Predictions of a model fitted to DFT for known or invented materials (not simulated directly).

We ran ML-r²SCAN with hybrid band edges on the amorphous Nb0.6Al0.4O2.1/1L MoS2 insulator-semiconductor interface (remark: a learned potential made the glass; this method failed a lab check) and found that its electron barrier is 0.88 eV.
We ran ML-HSE on monoclinic TaLa3O7 [P21] and found that its static permittivity is 28.8.
We ran ML-HSE on HfSc3Ge5Se12 [P-1] and found that its predicted band gap is 0.15 eV.
When trigonal SrBa2C6F5 [P3m1] is calculated with ML-r²SCAN, the shear modulus is 52 GPa.